Surrogate-model predictions

surrogate HSE06 run on silicon, Nb_Si-N_i complex finished: complex binding energy for total charge +2 = 0.38 eV
ML-HSE06 run on hexagonal La2O3, nearest-neighbor pair of a C_i interstitial and an aluminum atom occupying a lanthanum site finished: binding energy (positive if they attract) (Al_La(0) + C_i(+2) → Al_La–C_i(+2)) = 1.54 eV
ML-predicted HSE06 run on monoclinic HfO2 (P21/c), vacancy on the O sublattice paired with an extra Li atom between lattice sites at nearest-neighbour distance finished: binding energy (positive if they attract) (v_O(-1) + Li_i(+1) → v_O–Li_i(0)) = 1.24 eV
ML-HSE06 run on diamond (C), interstitial C atom in the first coordination shell of O occupying one C site finished: neutral binding energy = 5.34 eV
ML-estimated HSE06 run on orthorhombic Si2N2O, Ga_Si-V_Si complex finished: binding energy (positive if they attract) (Fermi level at the valence band's top) = 1.2 eV
estimated HSE06 run on 3C-SiC, Al_C-H_i complex finished: binding energy (Fermi level at the conduction band's bottom) = 0.58 eV
ML-estimated HSE06 run on wurtzite ZnO, substitutional Hf on the Zn site as a nearest neighbour of S on the O sublattice finished: binding energy of the pair in charge state +2 = -0.25 eV
surrogate HSE06 run on cubic Sc2O3 (Ia-3), nearest-neighbor pair of substitutional Sc on the O sublattice and Re at a Sc site finished: energy released by the reaction Re_Sc(-1) + Sc_O(-1) → Re_Sc–Sc_O(-2) = 2.52 eV
ML-HSE06 run on rutile SnO2, Sr-on-Sn substitution in the first coordination shell of F at a site normally held by O finished: binding energy of the neutral pair = 3.21 eV
ML-estimated HSE06 run on wurtzite AlN (P63mc), Sr_Al-Fe_i complex finished: binding energy (positive if they attract) (Fermi level at the valence band's top) = 0.27 eV
surrogate HSE06 run on CuAu-I ordered InGaAs2 (P-4m2), substitutional indium on the arsenic sublattice beside a germanium atom occupying a gallium site, an ordered alloy finished: binding energy with pair and constituents neutral = 1.05 eV
ML-estimated HSE06 run on monoclinic Ga2O3, Fe_i-Li_i pair finished: binding energy, neutral complex from neutral partners = 0.19 eV
ML-HSE06 run on cuprite (Cu2O), 1NN complex of a single Cl atom replacing O with Cl substituting for O finished: energy released by the reaction Cl_O(-1) + Cl_O(-1) → Cl_O–Cl_O(-2) = -0.42 eV
ML-predicted HSE06 run on θ-Al2O3, complex of Si on the Al site and a Te_O substitution finished: binding energy (positive if they attract) (Si_Al(+1) + Te_O(+2) → Si_Al–Te_O(+3)) = -0.87 eV
surrogate HSE06 run on baddeleyite (ZrO2), Ba_Zr substitution next to an extra, interstitial fluorine atom finished: binding energy (positive if they attract) (Ba_Zr(-2) + F_i(-1) → Ba_Zr–F_i(-3)) = 0.47 eV
estimated HSE06 run on wurtzite GaN, nearest-neighbor pair of an extra, interstitial N atom and Ca on the Ga site finished: association energy for Ca_Ga(0) + N_i(+1) → Ca_Ga–N_i(+1) = 1.38 eV